Machine-learning estimates for materials that may not exist (not simulated directly)

When substitutional Br on the S site (Br_S) in cerium disulfide (CeS₂) (space group P6₁, hexagonal) is calculated with ML-HSE06 (remark: further charges may be stable), the E(0/-1) - E_VBM is 1.4 eV.
When Li₅SbS₅(001) (space group C2/m, monoclinic) (from the bulk band edges) is calculated with ML-r²SCAN, the ionization potential (IP) is 5.0 eV.
We ran ML-r²SCAN on CuIn3O6 (space group Ia-3) and found that its modulus of rigidity is 64 GPa.
We ran ML-r²SCAN on ordered Mg₀.₂₅Cd₀.₇₅(130) (space group Cmcm, orthorhombic) and found that its surface energy σ is 0.6 J m-2.
We ran ML-r²SCAN+rVV10 on LiYTeSe(21-31) (space group R3m, rhombohedral) and found that its surface energy σ is 0.5 J m-2.
We ran ML-r²SCAN+rVV10 with HSE06 band edges on Ir(111) (Fm-3m)/Cu₂HgSiTe₄(110) (I-42m) (remark: this method failed a lab check) and found that its n-type Schottky barrier is 0.3 eV.
When Ba₂Zn(100) (space group Pnma, orthorhombic) is calculated with ML-r²SCAN+rVV10, the work function is 2.3 eV.
When the (010) surface of Ba4Y2Fe2O11 (space group Pmc21) (from the bulk band edges) is calculated with ML-HSE06, the ionization potential (IP) is 4.4 eV.